compound  symmetry  method  formation energy per atom [eV/atom]
O<sub>6</sub>RuSiSn  I4/mcm, No. 140  ML-r2SCAN  -1.85
O<sub>3</sub>SiY  R-3, No. 148  ML-r2SCAN  -3.19
Nb4C3O2  P-3m1  ML-r2SCAN  -1.27
Sc8Sn2Te  C2/m  ML-r2SCAN  -0.52